# Neural-network predictions for known or invented materials

With ML-r2SCAN+rVV10, we obtain for the (11-3) face of monoclinic Rb4CrTe8S10 (No. 15) an E_surf of 0.2 J m⁻².
Calculations on the (121) surface of CuPtRhS4 (Imma) with ML-r²SCAN yield an E_surf of 0.9 J m⁻².
With ML-r²SCAN, we obtain for the (112) surface of Ti2MnIr2AgGa2 (P-4m2) an E_surf of 1.7 J m⁻².
Calculations on the (010) surface of RbNdHgTe2S (P-1) with ML-r2SCAN+rVV10 yield an E_surf of 0.3 J m⁻².
Calculations on the (110) face of cubic Sr2Zr3FePtO7 (No. 225) with ML-PBEsol yield an E_surf of 1.2 J m⁻².
Calculations on the (101) face of orthorhombic zirconia (No. 62) with ML-r²SCAN yield an E_surf of 1.2 J m⁻².
With ML-r²SCAN, we obtain for the (110) surface of AgGe2SbTe4 (C2) an E_surf of 0.2 J m⁻².
Calculations on the (10-17) surface of Mg2WOs3 (R-3m) with ML-r²SCAN yield an E_surf of 2.3 J m⁻².
Calculations on the (11-23) face of rhombohedral Li2Si13C13 (No. 160) with ML-r²SCAN yield an E_surf of 2.9 J m⁻².
With ML-r²SCAN, we obtain for the (111) surface of Ga4BiPPt6 (Pnma) an E_surf of 1.1 J m⁻².
With ML-r²SCAN, we obtain for the (10-11) face of trigonal SrMg2Fe4F15 (No. 162) an E_surf of 0.6 J m⁻².
With ML-r2SCAN+rVV10, we obtain for the (10-10) face of trigonal yttrium oxide (No. 152) an E_surf of 1.6 J m⁻².